Calculated results with some random noise added

approximate r2SCAN meta-GGA run on hexagonal lanthanum(III) oxide in P-3m1, diffusion of interstitial sodium, charge state +1 finished: (0 0 1) in-plane migration barrier = 1.31 eV
approximate HSE06 hybrid DFT run on zinc-blende cadmium telluride in F-43m, diffusion of interstitial antimony, charge state +3 finished: 3D migration barrier = 1.11 eV
approximate r2SCAN meta-GGA run on diamond-cubic germanium in Fd-3m, diffusion of interstitial silver, charge state +1 finished: 3D migration barrier = 0.16 eV
approximate HSE06 hybrid DFT run on In2O3 in Ia-3, P migration by the interstitial mechanism, bixbyite, charge +5 (remark: r2SCAN's barrier changed by -0.57 eV from the smaller supercell to the larger, so it may not be converged in the cell's size) finished: 3D migration barrier = 1.91 eV
approximate r2SCAN meta-GGA run on Si in Fd-3m, La migration by the interstitial mechanism, diamond-cubic, charge +3 (remark: At the highest saddle the closed shell isn't the lowest electronic state; If the spin changes on the way, to 2 unpaired electrons, the barrier in r2SCAN could be as low as 0.94 eV; If the spin changes on the way, to 2 unpaired electrons, the barrier in HSE06 could be as low as 1.17 eV) finished: 3D migration barrier = 0.75 eV
approximate r2SCAN meta-GGA run on C54 titanium disilicide in Fddd, vacancy-assisted diffusion of substitutional molybdenum on titanium sites (remark: In r2SCAN the search met a form with two or more host atoms on other elements' sites, 1.2 eV under the path's top) finished: 3D migration barrier = 5.33 eV
approximate r2SCAN meta-GGA run on fcc nickel in Fm-3m, diffusion of interstitial boron finished: 3D migration barrier = 1.14 eV
approximate r2SCAN meta-GGA run on zinc-blende aluminum arsenide in F-43m, diffusion of interstitial tin, charge state 0 finished: 3D migration barrier = 0.96 eV
approximate HSE06 hybrid DFT run on Al2O3 in C2/m, Zn migration by the interstitial mechanism, θ-phase, charge 0 finished: migration energy barrier along the [0 1 0] direction = 0.28 eV
approximate HSE06 hybrid DFT run on zinc-blende boron arsenide in F-43m, diffusion of interstitial tungsten, charge state 0 (remark: In r2SCAN the search met a form with two or more host atoms on other elements' sites, 2.8 eV under the path's top) finished: 3D migration barrier = 3.7 eV
approximate r2SCAN meta-GGA run on GaP in F-43m, Si migration by the interstitial mechanism, zinc-blende, charge +2 finished: 3D migration barrier = 0.89 eV
approximate HSE06 hybrid DFT run on 3C-silicon carbide in F-43m, diffusion of interstitial vanadium, charge state +2, unpaired electrons: 3 (remark: If the spin changes on the way, to 1 unpaired electrons, the barrier in r2SCAN could be as low as 2.49 eV; If the spin changes on the way, to 1 unpaired electrons, the barrier in HSE06 could be as low as 2.58 eV) finished: 3D migration barrier = 2.71 eV
approximate HSE06 hybrid DFT run on zinc-blende ZnSe in F-43m, diffusion of interstitial platinum, charge state 0 finished: 3D migration barrier = 0.52 eV
approximate r2SCAN meta-GGA run on rutile titania in P4_2/mnm, diffusion of interstitial helium, charge state 0 finished: migration energy barrier along the [0 0 1] direction = 0.12 eV
approximate r2SCAN meta-GGA run on bcc tungsten in Im-3m, vacancy-assisted diffusion of substitutional manganese on tungsten sites finished: 3D migration barrier = 1.77 eV
approximate r2SCAN meta-GGA run on hexagonal boron nitride in P6_3/mmc, diffusion of interstitial lanthanum, charge state +3 finished: (0 0 1) in-plane migration barrier = 0.68 eV